A fitted model's guesses for known or invented materials:

According to ML-r²SCAN+rVV10, Sn2GeOsS4 (P1) has a width of the largest phonon bandgap of 20 cm⁻¹.
At the ML-r²SCAN+rVV10 level, Ag2Bi2S (C2/m) shows a width of the largest phonon bandgap of 47 cm⁻¹.
According to ML-r²SCAN+rVV10, Ag2Sb2S (C2/m) has a width of the largest phonon bandgap of 42 cm⁻¹.
According to ML-r²SCAN, Mg4Si2AgTe (P-1) has a width of the largest phonon bandgap of 17 cm⁻¹.
At the ML-r²SCAN level, Mg2PtP (P63/mmc) shows a width of the largest phonon bandgap of 16 cm⁻¹.
At the ML-r²SCAN level, NiB2Te4O16 (P21/m) shows a width of the largest phonon bandgap of 153 cm⁻¹.
According to ML-r²SCAN+rVV10, AlInGaP3 (Cc) has a width of the largest phonon bandgap of 38 cm⁻¹.
According to ML-r²SCAN, Bi2Pt3Se6 (P63/mcm) has a width of the largest phonon bandgap of 7 cm⁻¹.
At the ML-r²SCAN level, HoSF (Pnma) shows a width of the largest phonon bandgap of 15 cm⁻¹.
At the ML-r²SCAN level, Sr2TbTaO6 (P21/c) shows a width of the largest phonon bandgap of 131 cm⁻¹.
At the ML-r²SCAN level, Sr6GdAl(BO3)6 (R-3) shows a width of the largest phonon bandgap of 236 cm⁻¹.
At the ML-r²SCAN+rVV10 level, BiInSe3 (R3m) shows a width of the largest phonon bandgap of 0 cm⁻¹.
At the ML-r²SCAN level, BaVF7 (P63mc) shows a width of the largest phonon bandgap of 103 cm⁻¹.
According to ML-r²SCAN+rVV10, KNaIn2Br8 (I-4m2) has a width of the largest phonon bandgap of 54 cm⁻¹.
At the ML-r²SCAN+rVV10 level, Ba2GeSe4 (P21/m) shows a width of the largest phonon bandgap of 61 cm⁻¹.
According to ML-r²SCAN+U, PuFeO4 (I41md) has a width of the largest phonon bandgap of 11 cm⁻¹.
At the ML-r²SCAN level, Sr3La4MgAg4Se12 (C2/m) shows a width of the largest phonon bandgap of 3 cm⁻¹.
At the ML-r²SCAN level, Pb4CaCu3S9 (Pm-3n) shows a width of the largest phonon bandgap of 28 cm⁻¹.
According to ML-r²SCAN, Li5NbO5 (C2/c) has a width of the largest phonon bandgap of 12 cm⁻¹.
According to ML-r²SCAN+U+rVV10, K3NaCdCl6 (R-3c) has a width of the largest phonon bandgap of 2 cm⁻¹.
According to ML-r²SCAN, LaAu2Cr2 (P4/nmm) has a width of the largest phonon bandgap of 17 cm⁻¹.
According to ML-r²SCAN+rVV10, Cu3RuO6 (R-3) has a width of the largest phonon bandgap of 25 cm⁻¹.
At the ML-r²SCAN+U level, VN2O7 (P21) shows a width of the largest phonon bandgap of 304 cm⁻¹.
According to ML-r²SCAN, HfPN3 (C2/c) has a width of the largest phonon bandgap of 94 cm⁻¹.
According to ML-r²SCAN, SrAgLuSe3 (P21/m) has a width of the largest phonon bandgap of 0 cm⁻¹.
At the ML-r²SCAN+rVV10 level, CeYBiSbTe6 (P21/m) shows a width of the largest phonon bandgap of 1 cm⁻¹.
According to ML-r²SCAN+rVV10, RbBr (Pm-3m) has a width of the largest phonon bandgap of 0 cm⁻¹.
At the ML-r²SCAN+rVV10 level, PtSn3S8 (P-3m1) shows a width of the largest phonon bandgap of 16 cm⁻¹.
At the ML-r²SCAN level, Pt3Sr (Pm-3m) shows a width of the largest phonon bandgap of 8 cm⁻¹.
According to ML-r²SCAN, YIrP (I41md) has a width of the largest phonon bandgap of 84 cm⁻¹.
According to ML-r²SCAN, chalcopyrite ZnSiSb2 has a width of the largest phonon bandgap of 120 cm⁻¹.
At the ML-r²SCAN level, RbBa7Mg7ScGe16O48 (P-1) shows a width of the largest phonon bandgap of 96 cm⁻¹.